Surrogate-model predictions

At the ML-estimated HSE06 level, Au interstitial, q = -1 in TiO2 (I41/amd) (anatase) shows a migration energy of 1.03 eV.